| crystal | method | unrelaxed W$_{sep}$ [J m-2] |
|---|---|---|
| TaS$_{2}$/monolayer ZrS$_{3}$ | ML-r²SCAN+rVV10 | 0.28 |
| Ir(111)/monolayer PbI$_{2}$ | ML-r²SCAN+rVV10 | 0.45 |
| Pt(111)/monolayer GeS | ML-r²SCAN+rVV10 | 2.30 |
| Ta$_{2}$Se/monolayer ZrS$_{2}$ | ML-r²SCAN+rVV10 | 0.43 |
| monolayer BiOCl on W(111) | ML-r²SCAN+rVV10 | 0.75 |
| Rh(110)/monolayer WSSe (Se side down) | ML-r²SCAN+rVV10 | 1.41 |
| Ni(111)/monolayer MoSe$_{2}$ | ML-r²SCAN+rVV10 | 1.24 |
| NiAl(110)/monolayer WS$_{2}$ | ML-r²SCAN+rVV10 | 0.58 |
| 1T-TaS$_{2}$/monolayer ZrS$_{2}$ | ML-r²SCAN+rVV10 | 0.25 |
| Ga(010)/monolayer α-In$_{2}$Se$_{3}$ (tetrahedral In down) | ML-r²SCAN+rVV10 | 0.47 |
| VSe$_{2}$/monolayer α-In$_{2}$Se$_{3}$ (octahedral In down) | ML-r²SCAN+rVV10 | 0.25 |
| monolayer BiOCl on Ir(110) | ML-r²SCAN+rVV10 | 0.78 |
| monolayer h-BN on Mo(110) | ML-r²SCAN+rVV10 | 1.35 |
| monolayer GeS on NbN(100) | ML-r²SCAN+rVV10 | 1.68 |
| Ir(111)/monolayer InSe | ML-r²SCAN+rVV10 | 0.91 |
| CuZn(110)/monolayer PdSe$_{2}$ | ML-r²SCAN+rVV10 | 1.86 |
| Ti(0001)/monolayer MoS$_{2}$ | ML-r²SCAN+rVV10 | 2.98 |
| monolayer HfSe2 on VS2 | ML-r²SCAN+rVV10 | 0.27 |
| Pd(100)/monolayer arsenene | ML-r²SCAN+rVV10 | 2.19 |
| Cu(111)/monolayer ZrS$_{3}$ | ML-r²SCAN+rVV10 | 1.50 |
| Nb(110)/monolayer GaS | ML-r²SCAN+rVV10 | 4.65 |
| Sb(0001)/monolayer ZrS$_{2}$ | ML-r²SCAN+rVV10 | 0.28 |
| Au(100)/monolayer SnSe | ML-r²SCAN+rVV10 | 1.02 |
| monolayer PbI2 on Pd(100) | ML-r²SCAN+rVV10 | 1.61 |
| RuAl(110)/monolayer phosphorene | ML-r²SCAN+rVV10 | 3.83 |
| Co(10$\bar{1}$0)/monolayer PbI$_{2}$ | ML-r²SCAN+rVV10 | 0.58 |
| monolayer PtSe2 on Sc(10-10) | ML-r²SCAN+rVV10 | 5.25 |
| IrO$_{2}$(110)/monolayer BiOCl | ML-r²SCAN+rVV10 | 0.82 |
| monolayer α-In2Se3 (octahedral In down) on Cu(100) | ML-r²SCAN+rVV10 | 1.58 |
| Tl(10$\bar{1}$0)/monolayer HfSe$_{2}$ | ML-r²SCAN+rVV10 | 0.48 |
| monolayer Bi2Te3 on Mg(0001) | ML-r²SCAN+rVV10 | 0.68 |
| Co(10$\bar{1}$0)/monolayer GaSe | ML-r²SCAN+rVV10 | 0.79 |